Estimates, from a fitted model

# ML-estimated band gap [eV]; ML-estimated enthalpy of formation ΔH_f [eV/atom]; ML-estimated Debye characteristic temperature [K]; ML-estimated highest phonon frequency ω_max [cm-1]; ML-estimated linear thermal expansion coefficient [10⁻⁶ K⁻¹]
Ba0.6Pb0.4S, 2.01 -1.64 200 247 14.9
ZnTl2SiS4, 2.67 -0.73 180 556 14.6
Cl0.92F0.08, 3.35 -0.20 150 694 44.7
CuGa3Rb2Se6, 1.72 -0.96 200 283 18.9
CeCuI3S, 1.82 -1.21 140 316 18.4
Na0.95Li0.05F, 10.90 -2.99 490 298 33.9
BO4SbSn, 3.06 -1.92 310 1205 11.7
Cs2MgSi3Te8, 1.68 -0.61 130 473 23.0